* amorphous Sn0.8Zr0.2O2/Ge interface: ML-r²SCAN with hybrid band edges (remark: a learned potential made the glass; this method failed a lab check) conduction band offset (CBO, barrier for electrons) -0.15 eV
* amorphous Tm2O3/MoS2 monolayer interface: ML-r²SCAN with hybrid band edges (remark: a learned potential made the glass; this method failed a lab check; 4f levels left out) conduction band offset (CBO, barrier for electrons) 3.28 eV
* amorphous Nb0.5Zr0.5O1.64P0.41/4H-SiC interface: ML-r²SCAN with hybrid band edges (remark: a learned potential made the glass; this method failed a lab check) conduction band offset (CBO, barrier for electrons) -0.15 eV
* amorphous Ta0.6Al0.4O2.1/SiGe interface: ML-r²SCAN with hybrid band edges (remark: a learned potential made the glass; this method failed a lab check) conduction band offset (CBO, barrier for electrons) 1.31 eV
* amorphous Si0.8N0.2O2.1 on InP: ML-r²SCAN with hybrid band edges (remark: a learned potential made the glass; this method failed a lab check) conduction band offset (CBO, barrier for electrons) 4.10 eV
* amorphous Ga0.8B0.2O1.5/4H-SiC interface: ML-r²SCAN with hybrid band edges (remark: a learned potential made the glass; this method failed a lab check) conduction band offset (CBO, barrier for electrons) -0.54 eV
* amorphous GaN/SiGe interface: ML-r²SCAN with hybrid band edges (remark: a learned potential made the glass; this method failed a lab check) conduction band offset (CBO, barrier for electrons) 0.19 eV
* amorphous Mg0.8Si0.2O1.2/Si interface: ML-r²SCAN with hybrid band edges (remark: a learned potential made the glass; this method failed a lab check) conduction band offset (CBO, barrier for electrons) 1.71 eV
* amorphous Sn0.9Y0.1O1.95 on 4H-SiC: ML-r²SCAN with hybrid band edges (remark: a learned potential made the glass; this method failed a lab check) conduction band offset (CBO, barrier for electrons) -1.85 eV
* amorphous La0.9Ca0.1O1.45/GaN interface: ML-r²SCAN with hybrid band edges (remark: a learned potential made the glass; this method failed a lab check) conduction band offset (CBO, barrier for electrons) 1.65 eV
* amorphous Al0.6Si0.4S1.7/Si interface: ML-r²SCAN with hybrid band edges (remark: a learned potential made the glass; this method failed a lab check) conduction band offset (CBO, barrier for electrons) 1.65 eV
* amorphous Sc0.8Sm0.2O0.91P0.39/GaN interface: ML-r²SCAN with hybrid band edges (remark: a learned potential made the glass; this method failed a lab check; 4f levels left out) conduction band offset (CBO, barrier for electrons) 1.06 eV
* amorphous Na0.5P0.5O0.91N0.39/4H-SiC interface: ML-r²SCAN with hybrid band edges (remark: a learned potential made the glass; this method failed a lab check) conduction band offset (CBO, barrier for electrons) 2.42 eV
* amorphous La0.8Y0.2O1.5/GaN interface: ML-r²SCAN with hybrid band edges (remark: a learned potential made the glass; this method failed a lab check) conduction band offset (CBO, barrier for electrons) 1.65 eV
* amorphous BO0.33N0.78/GaN interface: ML-r²SCAN with hybrid band edges (remark: a learned potential made the glass; this method failed a lab check) conduction band offset (CBO, barrier for electrons) 3.47 eV
* amorphous AlTaO4/SiGe interface: ML-r²SCAN with hybrid band edges (remark: a learned potential made the glass; this method failed a lab check) conduction band offset (CBO, barrier for electrons) 1.39 eV